Surrogate-model predictions

compound, space group, system, method, diffusion barrier [eV]
ZrO2, P42/nmc, "+3 state of Fe_int, tetragonal", surrogate r2SCAN, 2.21